Learned estimates of DFT results for possibly hypothetical materials (not simulated directly)

[ML-r2SCAN] ScPt on InAlAs2(001): γ_int = 0.4 J/m^2
[ML-r2SCAN] AlGaSb₂ (001)–Mo₂C interface: γ_int = 1.4 J/m^2
[ML-r2SCAN] Si (100)–TiN interface: γ_int = 2.0 J/m^2
[ML-r2SCAN] ZnTe (110)–WNi₄ interface: γ_int = 1.3 J/m^2
[ML-r2SCAN] diamond (111)–TiPt₃ interface: γ_int = 3.7 J/m^2
[ML-r2SCAN] GaAs (100)–ScNi₂ interface: γ_int = 0.1 J/m^2
[ML-r2SCAN] AlGaSb₂ (110)–Sc interface: γ_int = -1.6 J/m^2
[ML-r2SCAN] BeTe (110)–GdB₂ interface: γ_int = 0.1 J/m^2
[ML-r2SCAN] InP (110)–NbAu₂ interface: γ_int = 1.0 J/m^2
[ML-r2SCAN] Ga₂AsSb (001)–Hf₂Ga interface: γ_int = 0.3 J/m^2
[ML-r2SCAN] PtZn on AlAs(001): γ_int = 0.6 J/m^2
[ML-r2SCAN] GaN (0001̄)–Sc₅Si₃ interface: γ_int = -0.6 J/m^2
[ML-r2SCAN] NbGe2 on β-Ga2O3(-201): γ_int = 1.3 J/m^2
[ML-r2SCAN] c-BN (110)–Tb interface: γ_int = 1.1 J/m^2
[ML-r2SCAN] Zr3Cu4Si2 on diamond(110): γ_int = 3.4 J/m^2
[ML-r2SCAN] Nb3Ge on GaP(001): γ_int = 0.2 J/m^2
[ML-r2SCAN] Si (110)–CaSn₃ interface, with segregated Ir: γ_int = 0.3 J/m^2
[ML-r2SCAN] InGaAs₂ (001)–Mo₂B interface: γ_int = 1.5 J/m^2
[ML-r2SCAN] GaP (100)–WNi₄ interface: γ_int = 0.4 J/m^2
[ML-r2SCAN] c-BN (110)–Zr₃Cu₄Si₂ interface: γ_int = 3.1 J/m^2
[ML-r2SCAN] CdS (0001)–ScRe₂ interface: γ_int = -0.8 J/m^2
[ML-r2SCAN] GaN (0001̄)–V₃B₂ interface: γ_int = 1.8 J/m^2
[ML-r2SCAN] InAlAs₂ (001)–MoNi₃ interface: γ_int = 0.8 J/m^2
[ML-r2SCAN] TiSb2 on AlGaN2(0001): γ_int = 0.7 J/m^2